Estimates for ideal, clean interfaces

[ML-estimated r²SCAN+rVV10] monoclinic Bi2Ti4O11(20-1)/rhombohedral Th3N4(0001): work of separation = 1.24 J/m²
[ML-estimated r²SCAN+rVV10] tetragonal Nb3B2(100)/hexagonal BaAgP(10-10) (remark: this method failed a lab check: work of separation): work of separation = 2.07 J/m²
[ML-estimated r²SCAN+rVV10] cubic CuS2(110)/cubic RuSi(110) (remark: this method failed a lab check: work of separation): work of separation = 2 J/m²
[ML-estimated r²SCAN+rVV10] LaGaO3(100)/Pb(111) interface (remark: this method failed a lab check: a work of adhesion's change between two substrates): work of separation = 0.59 J/m²